Estimates, from a fitted model

# ML-estimated resistivity ρ [μΩ cm]; ML-estimated atomic volume [Å³]; ML-estimated bulk modulus B [gigapascals]
Ti5Ga2.42Ge0.58 160 16.36 125
Re0.67W0.33O3 29 13.73 158
ErAg2Ge2 28 19.16 90
RhGe2 (space group I4/mcm) 53 15.75 153
CaFeNiP2 90 14.85 81
Er7AlNi4Ge12 90 18.28 106
Lu4InNi2B4 48 14.93 122
Sn7Os3 77 20.7 130
TiGe 100 16.14 135
ZrGe0.04B11.96 23 7.81 232
CuNi2Se2 73 15.64 89
Ca2PPd3 19 18.17 98
NbNi6Ge6 78 13.29 161
YGeRh 80 18.58 123
ZrPtAs 320 17.06 166
Nb0.87Hf0.13 33 18.52 158
Ba0.2Sr0.8Ni2As2 55 18.95 62
BaRhO2 110 16.29 92
HfSiAs 53 17.50 137
Ga6Bi4Sb3 69 29.5 54
Ca5NiGe3 110 24.9 52